ML estimates for materials that may not exist (not simulated directly):

crystal, symmetry, case, theory, result
OsTl₂O₅, P2₁/c, at 300 K, ML-DFT-r2SCAN, isotopically pure lattice thermal conductivity 0.53 W/(m K)
SiLaF₂, R3̄m, at 300 K, ML-DFT-r2SCAN, isotopically pure lattice thermal conductivity 4.6 W/(m K)
BeSiAs₂, I4̄2d, at 300 K, ML-r2SCAN+rVV10, isotopically pure lattice thermal conductivity 132 W/(m K)
YPdBi, F-43m, at 300 K, ML-DFT-r2SCAN, isotopically pure lattice thermal conductivity 6.6 W/(m K)
Ag₂TlAsS₄, Ama2, temperature: 300, ML-DFT-r2SCAN, mean lattice thermal conductivity with one isotope of each element at 300 K by the Boltzmann equation in r2SCAN 0.283 W/(m K)
In₃TlTe₃, Pnnm, temperature: 300, ML-DFT-r2SCAN, mean lattice thermal conductivity with one isotope of each element at 300 K by the Boltzmann equation in r2SCAN 0.59 W/(m K)
In₂₁Y₇LaSeO₄₃, P2₁, temperature: 300, ML-DFT-r2SCAN, mean lattice thermal conductivity with one isotope of each element at 300 K by the Boltzmann equation in r2SCAN 3.9 W/(m K)
MoFe₂O₆, P4₂/mnm, at 300 K, ML-r2SCAN+U, isotopically pure lattice thermal conductivity 5.1 W/(m K)
HoBa₂AsO₆, R3̄, at 300 K, ML-DFT-r2SCAN, isotopically pure lattice thermal conductivity 3.8 W/(m K)
W₁₆Zr₈O₆₃Se, R3, at 300 K, ML-DFT-r2SCAN, isotopically pure lattice thermal conductivity 0.94 W/(m K)
AlBe₂AgTe₄, I4̄, temperature: 300, ML-r2SCAN+rVV10, mean lattice thermal conductivity with one isotope of each element at 300 K by the Boltzmann equation in r2SCAN 6.8 W/(m K)
SrCa3Sb2O, I4mm, at 300 K, ML-r2SCAN+rVV10, isotopically pure lattice thermal conductivity 4.2 W/(m K)
AgAl₃Ge₉Te₁₈S₂, P2, temperature: 300, ML-r2SCAN+rVV10, mean lattice thermal conductivity with one isotope of each element at 300 K by the Boltzmann equation in r2SCAN 0.78 W/(m K)
BaMnV3O9, P2/c, temperature: 300, ML-DFT-r2SCAN, mean lattice thermal conductivity with one isotope of each element at 300 K by the Boltzmann equation in r2SCAN 2.11 W/(m K)
SnMgNa₂Si₄O₁₂, C2, at 300 K, ML-DFT-r2SCAN, isotopically pure lattice thermal conductivity 3.8 W/(m K)
CrCo₂Li₃O₆, P3̄m1, at 300 K, ML-r2SCAN+U, isotopically pure lattice thermal conductivity 20.9 W/(m K)
Ra4Sr2Ca3Bi6, R32, temperature: 300, ML-r2SCAN+rVV10, mean lattice thermal conductivity with one isotope of each element at 300 K by the Boltzmann equation in r2SCAN 0.67 W/(m K)
NiSbAsO4, Pbam, at 300 K, ML-r2SCAN+U, isotopically pure lattice thermal conductivity 3.5 W/(m K)
ZrZn₃O₅, P6₃/mmc, at 300 K, ML-DFT-r2SCAN, isotopically pure lattice thermal conductivity 10.5 W/(m K)
RbEu3F10, Fm-3m, at 300 K, ML-DFT-r2SCAN, isotopically pure lattice thermal conductivity 2.31 W/(m K)
Rb9ZnGa3Bi3TeAs3, R-3, at 300 K, ML-DFT-r2SCAN, isotopically pure lattice thermal conductivity 0.36 W/(m K)
ordered CdBeTe₀.₅S₁.₅, C2, -, ML-r2SCAN+rVV10, mean lattice thermal conductivity with one isotope of each element at 300 K by the Boltzmann equation in r2SCAN 6.6 W/(m K)
Tl₃Na₃Se₄S₈, C2, -, ML-r2SCAN+rVV10, mean lattice thermal conductivity with one isotope of each element at 300 K by the Boltzmann equation in r2SCAN 0.41 W/(m K)
BaGeTeO, Pmn2₁, temperature: 300, ML-r2SCAN+rVV10, mean lattice thermal conductivity with one isotope of each element at 300 K by the Boltzmann equation in r2SCAN 1.63 W/(m K)
VSb₂O₇, P2₁, at 300 K, ML-r2SCAN+U, isotopically pure lattice thermal conductivity 8.7 W/(m K)
Ta₃LaO₉, P2₁/m, -, ML-DFT-r2SCAN, mean lattice thermal conductivity with one isotope of each element at 300 K by the Boltzmann equation in r2SCAN 3.04 W/(m K)
sodium germanate, Cmc2₁, at 300 K, ML-DFT-r2SCAN, isotopically pure lattice thermal conductivity 5.4 W/(m K)
PS, P2₁/c, at 300 K, ML-r2SCAN+rVV10, isotopically pure lattice thermal conductivity 1.48 W/(m K)
Pd₄TcHf₆BaO₂₄, P312, at 300 K, ML-DFT-r2SCAN, isotopically pure lattice thermal conductivity 3.7 W/(m K)
CrBiSrO₄, I4mm, at 300 K, ML-r2SCAN+U, isotopically pure lattice thermal conductivity 3.9 W/(m K)
Na6SiGeTe6, P21/c, -, ML-DFT-r2SCAN, mean lattice thermal conductivity with one isotope of each element at 300 K by the Boltzmann equation in r2SCAN 0.34 W/(m K)
BiRbCs₂O₃, Pnma, -, ML-r2SCAN+rVV10, mean lattice thermal conductivity with one isotope of each element at 300 K by the Boltzmann equation in r2SCAN 0.65 W/(m K)